Estimates for ideal, clean interfaces

| Crystal | Functional | Remark | Result |
|---|---|---|---|
| F-43m BeSe(110) on F-43m CdS(110) | ML-estimated r2SCAN+rVV10 | - | ideal work of separation (W_sep) 0.28 J m⁻² |
| P6/mmm VB2(10-12) on I-4 ZnGa2Te4(001) | ML-estimated r2SCAN+rVV10 | this method failed a lab check: work of separation | ideal work of separation (W_sep) 2.2 J m⁻² |
| P4/mmm CoPt(001) on P42/mnm V8N(110) | ML-estimated r2SCAN+rVV10 | - | ideal work of separation (W_sep) 5.15 J m⁻² |
| Pm-3m ScPt3(111) on P63/mmc Tc(0001) | ML-estimated r2SCAN+rVV10 | - | ideal work of separation (W_sep) 5.01 J m⁻² |
| C2/m BaBiO3(10-1) on R-3m B6P(10-11) | ML-estimated r2SCAN+rVV10 | - | ideal work of separation (W_sep) 3.65 J m⁻² |
| Fm-3m ErAs(100) on I4/mmm ZrAl3(001) | ML-estimated r2SCAN+rVV10 | - | ideal work of separation (W_sep) 2.01 J m⁻² |
| Be(0001) on TiSi-terminated Ti5Si3(0001) (Mn5Si3 structure) | ML-estimated r2SCAN+rVV10 | this method has passed no lab check, and failed one on pairs that react | separation work 3 J m⁻² |
| P42/mnm RuO2(110) on Im-3m Ir3Ge7(100) | ML-estimated r2SCAN+rVV10 | - | ideal work of separation (W_sep) 2.2 J m⁻² |
| Fm-3m TiN(100) on Cmcm ScGe(111) | ML-estimated r2SCAN+rVV10 | - | ideal work of separation (W_sep) 1.17 J m⁻² |
| P3221 SiO2(10-10) on P3121 GaPO4(10-10) | ML-estimated r2SCAN+rVV10 | - | ideal work of separation (W_sep) 2.57 J m⁻² |
| Pnma PtSi(100) on Pnma SrNbO3(010) | ML-estimated r2SCAN+rVV10 | - | ideal work of separation (W_sep) 2.24 J m⁻² |
| NiAl(110) on Ti-terminated Ti2AlN(0001) (211 MAX structure) | ML-estimated r2SCAN+rVV10 | this method has passed no lab check, and failed one on pairs that react | separation work 4.55 J m⁻² |